Estimated by a model fitted to DFT

Zr₃GeO₈ (001)/Bi₂GeO₅ (100) / estimated r2SCAN+rVV10 / ideal work of separation 1.5 J/m²
NbRh₃ (111)/InPS₄ (100) / estimated r2SCAN+rVV10 (remark: this method failed a lab check: work of separation) / ideal work of separation 1.96 J/m²
PtIn₂ (110)/Ru₂B₃ (101̄1) / estimated r2SCAN+rVV10 / ideal work of separation 2.82 J/m²
SrN₆ (001)/CrN (100) / estimated r2SCAN+rVV10 / ideal work of separation 0.83 J/m²
TaMoN (001)/AgCu₂PS₄ (010) / estimated r2SCAN+rVV10 (remark: this method failed a lab check: work of separation) / ideal work of separation 1.08 J/m²
WC (112̄0)/DyH₂ (110) / estimated r2SCAN+rVV10 / ideal work of separation 2.99 J/m²
TaAs (103)/Na (110) / estimated r2SCAN+rVV10 / ideal work of separation 1.18 J/m²
Pm-3n Mo3Ge(111) on C2/m TiO(20-1) / estimated r2SCAN+rVV10 / ideal work of separation 3.01 J/m²
Fm-3m MgO(100) on Pm-3m ScF3(110) / estimated r2SCAN+rVV10 / ideal work of separation 0.47 J/m²
rhombohedral MoS₂ (0001)/ZnGeAs₂ (100) / estimated r2SCAN+rVV10 / ideal work of separation 0.22 J/m²
Co₃O₄ (100)/Ca₃Ti₂O₇ (100) / estimated r2SCAN+rVV10 / ideal work of separation 2.23 J/m²
Hf(0001) on Zr-ended Zr2SnC(0001) (211 MAX structure) / estimated r2SCAN+rVV10 (remark: this method has passed no lab check, and failed one on pairs that react) / ideal work of separation 3.64 J/m²
NiSi (011)/ErMg (100) / estimated r2SCAN+rVV10 / ideal work of separation 3.56 J/m²
TiB (210)/Au (100) / estimated r2SCAN+rVV10 / ideal work of separation 3.06 J/m²
Immm V3B4(112) on P63/mmc WSe2(0001) / estimated r2SCAN+rVV10 (remark: this method failed a lab check: work of separation) / ideal work of separation 0.57 J/m²
NbRu (101)/TaTe₂ (201̄) / estimated r2SCAN+rVV10 / ideal work of separation 1.74 J/m²
P-6m2 TaN(10-10) on P63/mmc NiSb(10-11) / estimated r2SCAN+rVV10 / ideal work of separation 1.7 J/m²
TiB₂ (0001)/Cr₃C (010) / estimated r2SCAN+rVV10 / ideal work of separation 6.86 J/m²
BiSe₂ (100)/TiO₂ (101) (I4₁/amd) / estimated r2SCAN+rVV10 / ideal work of separation 0.35 J/m²
P63/mmc MnAs(10-11) on Pm-3n V3Sb(100) / estimated r2SCAN+rVV10 / ideal work of separation 3.01 J/m²
NbAs (101)/PtSn (101̄1) / estimated r2SCAN+rVV10 / ideal work of separation 2.41 J/m²
CdF₂ (110)/ZnO (112̄0) / estimated r2SCAN+rVV10 / ideal work of separation 1 J/m²
TiTc (110)/TaSi₂ (101̄0) / estimated r2SCAN+rVV10 / ideal work of separation 4.16 J/m²
cubic TaN (100)/CdZnTe₂ (112) [zincblende (110)] / estimated r2SCAN+rVV10 (remark: this method failed a lab check: work of separation) / ideal work of separation 0.81 J/m²
CaO₂H₂ (0001)/CuBSe₂ (101) / estimated r2SCAN+rVV10 / ideal work of separation 0.31 J/m²
ZnFe₂O₄ (100)/As₂O₅ (100) / estimated r2SCAN+rVV10 / ideal work of separation 1.68 J/m²
CuAl₂ (211)/GdSb (100) / estimated r2SCAN+rVV10 / ideal work of separation 1.58 J/m²
BiF₃ (010)/SrSe (100) / estimated r2SCAN+rVV10 / ideal work of separation 0.56 J/m²
CuAlTe₂ (110)/Cs₂O (0001) / estimated r2SCAN+rVV10 / ideal work of separation 0.33 J/m²
Ni₃Si (111)/FeNi₃ (110) / estimated r2SCAN+rVV10 / ideal work of separation 4.03 J/m²
Ti₂AlN (0001)/PdSi (011) / estimated r2SCAN+rVV10 / ideal work of separation 3.93 J/m²
Ni (111) coating on Sr-terminated SrZrO₃ (010) (orthorhombic perovskite type) / estimated r2SCAN+rVV10 (remark: this method failed a lab check: a work of adhesion's change between two substrates) / ideal work of separation 1.3 J/m²